Calculated results with some random noise added

GaN, Si(i) migration, +2 charge state | approximate hybrid DFT (HSE06) (remark: In r2SCAN a form with the displaced host atom further from the guest, or the host further rearranged, lies up to 0.3 eV below the lowest compact form) | migration energy barrier Em parallel to the (0 0 1) plane 1.2 eV
rock-salt ZrN, V(Zr)-mediated Ta(Zr) diffusion | approximate DFT (r2SCAN) | barrier to long-range migration in three dimensions 4.32 eV
bulk 2H-WSe2, Ni(i) migration, neutral | approximate DFT (r2SCAN) | migration energy barrier Em parallel to the (0 0 1) plane 1.62 eV
diamond-cubic C, Ti(i) migration, neutral | approximate DFT (r2SCAN) | barrier to long-range migration in three dimensions 1.45 eV
hexagonal BN, In(i) migration, +1 charge state | approximate DFT (r2SCAN) | migration energy barrier Em parallel to the (0 0 1) plane 0.1 eV
β-Ga2O3, Br(i) migration, -1 charge state | approximate DFT (r2SCAN) (remark: In r2SCAN a form with the displaced host atom further from the guest, or the host further rearranged, lies up to 0.2 eV below the lowest compact form) | E_mig along [0 1 0] 0.73 eV
β-Si3N4, Br(i) migration, +1 charge state | approximate DFT (r2SCAN) | E_mig along [0 0 1] 0.57 eV
CdTe, Cl(i) migration, +1 charge state | approximate DFT (r2SCAN) | barrier to long-range migration in three dimensions 0.33 eV
monoclinic ZrO2, V(Zr)-mediated Ge(Zr) diffusion, -4 charge state | approximate hybrid DFT (HSE06) | E_mig along [0 0 1] 2.88 eV
hexagonal La2O3, Ca(i) migration, +2 charge state | approximate DFT (r2SCAN) | migration energy barrier Em parallel to the (0 0 1) plane 1.28 eV
ZnTe (space group F-43m), Ga migration by the interstitial mechanism, zinc-blende, charge +1 | approximate DFT (r2SCAN) | barrier to long-range migration in three dimensions 1.4 eV
rhombohedral YOF, Ni(i) migration, +2 charge state, unpaired electrons: 2 | approximate DFT (r2SCAN) (remark: In r2SCAN the search met a form with two or more host atoms on other elements' sites, 2.5 eV under the path's top) | migration energy barrier Em parallel to the (0 0 1) plane 2.8 eV
monoclinic HfO2, Ar(i) migration, neutral | approximate DFT (r2SCAN) | migration energy barrier Em parallel to the (1 0 0) plane 2.74 eV
Cu2O (space group Pn-3m), P migration by the interstitial mechanism, cuprite, charge -1 | approximate DFT (r2SCAN) (remark: 1 of the search's elastic bands or relaxations gave no result, which could hide a lower path; In r2SCAN the search met a form with two or more host atoms on other elements' sites, 1.6 eV under the path's top; The lowest form's or the saddle's largest moves, in the smaller cell and then in HSE06, add up to over 0.8 Å, so HSE06's value is less sure) | barrier to long-range migration in three dimensions 1.62 eV
bcc Ta, V(Ta)-mediated Pd(Ta) diffusion | approximate DFT (r2SCAN) | barrier to long-range migration in three dimensions 1.65 eV
fluorite-type CaF2, N(i) migration, -1 charge state, unpaired electrons: 2 | approximate hybrid DFT (HSE06) | barrier to long-range migration in three dimensions 0.79 eV
zircon-type HfSiO4, interstitial vanadium diffusion, +2 charge state, unpaired electrons: 3 | approximate hybrid DFT (HSE06) | E_mig along [0 0 1] 1.24 eV
α-quartz SiO2, H(i) migration, -1 charge state | approximate DFT (r2SCAN) | E_mig along [0 0 1] 0.37 eV
ordered crystalline InGaZnO4, S(i) migration, neutral | approximate hybrid DFT (HSE06) | E_mig along [0 1 0] 0.65 eV
GeO2 (space group P3121), Cl migration by the vacancy mechanism, α-quartz, on O's site, paired with a vacancy of O, charge +1 | approximate DFT (r2SCAN) | E_mig along [0 0 1] 4.01 eV
zircon-type ZrSiO4, V(O)-mediated F(O) diffusion, +1 charge state | approximate hybrid DFT (HSE06) (remark: At the highest saddle the closed shell isn't the lowest electronic state) | barrier to long-range migration in three dimensions 4.04 eV
SiC (space group F-43m), Zr migration by the interstitial mechanism, 3C, charge +4 | approximate hybrid DFT (HSE06) (remark: In r2SCAN a form with the displaced host atom further from the guest, or the host further rearranged, lies up to 0.5 eV below the lowest compact form) | barrier to long-range migration in three dimensions 2.67 eV
Nb, H(i) migration | approximate DFT (r2SCAN) | barrier to long-range migration in three dimensions 0.06 eV
tetragonal SrTiO3, S(i) migration, neutral | approximate DFT (r2SCAN) | barrier to long-range migration in three dimensions 0.56 eV
GaP (space group F-43m), Cl migration by the interstitial mechanism, zinc-blende, charge +1 | approximate hybrid DFT (HSE06) | barrier to long-range migration in three dimensions 1.37 eV
wurtzite BeO, Ge(i) migration, +4 charge state | approximate DFT (r2SCAN) (remark: In r2SCAN another form that isn't compact lies up to 0.2 eV below the one that the barrier counts from) | barrier to long-range migration in three dimensions 3.13 eV
ZnSe (space group F-43m), Na migration by the vacancy mechanism, zinc-blende, on Zn's site, paired with a vacancy of Zn, charge -3 | approximate hybrid DFT (HSE06) (remark: The guest and the vacancy have formal charges of one sign, so they may repel, and be kept together only by the definition; In r2SCAN a form with the empty site further from the guest, or the host further rearranged, lies up to 0.2 eV below the lowest compact form; The r2SCAN search in 128 sites also met a path whose top is at only about 1.0 eV) | barrier to long-range migration in three dimensions 1.55 eV
ordered zinc-blende SiGe, Ni(i) migration, neutral | approximate DFT (r2SCAN) | barrier to long-range migration in three dimensions 0.32 eV
TiO2 (space group I41/amd), Br migration by the interstitial mechanism, anatase, charge -1 | approximate DFT (r2SCAN) | migration energy barrier Em parallel to the (0 0 1) plane 1.01 eV
bixbyite Sc2O3, Ge(i) migration, +4 charge state | approximate hybrid DFT (HSE06) | barrier to long-range migration in three dimensions 1.85 eV
zinc-blende BAs, Mn(i) migration, neutral, unpaired electrons: 3 | approximate hybrid DFT (HSE06) | barrier to long-range migration in three dimensions 2.21 eV
Y2O3 (space group Ia-3), Ag migration by the interstitial mechanism, bixbyite, charge +1 | approximate hybrid DFT (HSE06) | barrier to long-range migration in three dimensions 0.35 eV